{"formula": "MgSnAsN", "sg": "I212121", "case": "N vacancy", "xc": "ML-DD-RSH-CAM", "remark": "further charges may be stable", "(-/0) level relative to the valence band maximum [eV]": 1.35}
{"formula": "Bi2 Fe1 Te4", "sg": "R3̄m, no. 166", "case": "Hᵢ defect", "xc": "ML-HSE", "remark": "further charges may be stable", "(-/0) level relative to the valence band maximum [eV]": 0.69}
{"formula": "Ca1 O3 Si1", "sg": "P2₁/c, no. 14", "case": "Cl_{O} defect", "xc": "ML-r²SCAN with HSE06 band edges", "remark": "further charges may be stable", "(-/0) level relative to the valence band maximum [eV]": 5.36}
{"formula": "Cu2 S3 Se1 Sn1 Zn1", "sg": "P1, no. 1", "case": "Li_{Zn} defect", "xc": "ML-r²SCAN with HSE06 band edges", "remark": "further charges may be stable", "(-/0) level relative to the valence band maximum [eV]": 0.04}
{"formula": "Ge1 P2 Zn1", "sg": "I4̄2d, no. 122", "case": "Ni_{Zn} defect", "xc": "ML-HSE", "remark": "further charges may be stable", "(-/0) level relative to the valence band maximum [eV]": 0.95}
{"formula": "As2 Si1 Zn1", "sg": "Pna2₁, no. 33", "case": "V_{Zn} defect", "xc": "ML-r²SCAN+rVV10 with HSE06 band edges", "remark": "further charges may be stable", "(-/0) level relative to the valence band maximum [eV]": 0.06}
{"formula": "Bi1 O11 V3 Zn2", "sg": "P1̄, no. 2", "case": "Hᵢ defect", "xc": "ML-r²SCAN with HSE06 band edges", "remark": "further charges may be stable", "(-/0) level relative to the valence band maximum [eV]": 3.75}
{"formula": "K2Sr4PuUO12", "sg": "P-1", "case": "Os on K's site", "xc": "ML-r²SCAN with HSE06 band edges", "remark": "further charges may be stable", "(-/0) level relative to the valence band maximum [eV]": 2.91}
{"formula": "Be1 Mg1 S3 Zn1", "sg": "P1, no. 1", "case": "Be_{Zn} defect", "xc": "ML-r²SCAN with HSE06 band edges", "remark": "further charges may be stable", "(-/0) level relative to the valence band maximum [eV]": 4.18}
{"formula": "Cd2 Ge1 P4 Si1", "sg": "I4̄, no. 82", "case": "Al_{Ge} defect", "xc": "ML-r²SCAN with HSE06 band edges", "remark": "further charges may be stable", "(-/0) level relative to the valence band maximum [eV]": 0.03}
{"formula": "Cu1 Ga1 Te2", "sg": "I4̄2d, no. 122", "case": "V_{Te} defect", "xc": "ML-r²SCAN with HSE06 band edges", "remark": "further charges may be stable", "(-/0) level relative to the valence band maximum [eV]": 0.74}
{"formula": "NaCaSiO3(OH)", "sg": "P21", "case": "Na on Ca's site", "xc": "ML-HSE", "remark": "further charges may be stable", "(-/0) level relative to the valence band maximum [eV]": 0.91}
{"formula": "Cd1 P4", "sg": "P2₁/c, no. 14", "case": "O_{P} defect", "xc": "ML-r²SCAN with HSE06 band edges", "remark": "further charges may be stable", "(-/0) level relative to the valence band maximum [eV]": 0.41}
{"formula": "Ba1 O6 Sb2", "sg": "C2/c, no. 15", "case": "K_{Ba} defect", "xc": "ML-DD-RSH-CAM", "remark": "further charges may be stable", "(-/0) level relative to the valence band maximum [eV]": 2.14}
{"formula": "Al1 Cu1 O2", "sg": "P6₃/mmc, no. 194", "case": "Al_{Cu} defect", "xc": "ML-r²SCAN with HSE06 band edges", "remark": "further charges may be stable", "(-/0) level relative to the valence band maximum [eV]": 3.05}
{"formula": "As2 Ga2 O9 Sc2", "sg": "Pbam, no. 55", "case": "Ga_{As} defect", "xc": "ML-r²SCAN with HSE06 band edges", "remark": "further charges may be stable", "(-/0) level relative to the valence band maximum [eV]": 3.21}
{"formula": "Ge1 O2", "sg": "P4₂/mnm, no. 136", "case": "N_{O} defect", "xc": "ML-r²SCAN", "remark": "further charges may be stable", "(-/0) level relative to the valence band maximum [eV]": 2.26}
{"formula": "Ag2BeGeSe4", "sg": "I-4", "case": "F on Se's site", "xc": "ML-r²SCAN with HSE06 band edges", "remark": "further charges may be stable", "(-/0) level relative to the valence band maximum [eV]": 0.75}
{"formula": "B2 Bi1 Na3 O6", "sg": "P2₁/c, no. 14", "case": "V_{Bi} defect", "xc": "ML-HSE", "remark": "further charges may be stable", "(-/0) level relative to the valence band maximum [eV]": 1.45}
{"formula": "O4 Si1 Sr2", "sg": "P2₁/c, no. 14", "case": "Na_{Sr} defect", "xc": "ML-r²SCAN with HSE06 band edges", "remark": "further charges may be stable", "(-/0) level relative to the valence band maximum [eV]": 1.40}
{"formula": "AlN", "sg": "P63mc", "case": "Ni on Al's site", "xc": "ML-r²SCAN", "remark": "further charges may be stable", "(-/0) level relative to the valence band maximum [eV]": 2.45}
{"formula": "O1 S1 Th1", "sg": "P4/nmm, no. 129", "case": "P_{O} defect", "xc": "ML-r²SCAN with HSE06 band edges", "remark": "further charges may be stable", "(-/0) level relative to the valence band maximum [eV]": 0.95}
{"formula": "H6 Ir1 Mg1 Na1", "sg": "F4̄3m, no. 216", "case": "V_{H} defect", "xc": "ML-r²SCAN with HSE06 band edges", "remark": "further charges may be stable", "(-/0) level relative to the valence band maximum [eV]": 3.75}
{"formula": "Na10Tl2Fe3Ni6S17", "sg": "C2221", "case": "N on S's site", "xc": "ML-r²SCAN with HSE06 band edges", "remark": "further charges may be stable", "(-/0) level relative to the valence band maximum [eV]": 0.97}